Surrogate-model predictions

{"formula": "SiC", "sg": "P63mc", "case": "interstitial Cr diffusion, 4H, charge +2", "xc": "ML-predicted r2SCAN", "migration barrier [eV]": 3.16}